Surrogate-model predictions

Q: What does estimated DFT-r2SCAN give for N interstitial migration in polar orthorhombic hafnia (No. 29) (q=+5)?
A: The migration barrier is 1.06 eV.

Q: What does ML-estimated DFT-HSE06 give for the Al_Si-N_Si complex in 4H-silicon carbide (No. 186)?
A: The complex binding energy for Al_Si¹⁻ + N_Si¹⁺ ⇌ (Al_Si–N_Si)⁰ (positive if bound) is 0.71 eV.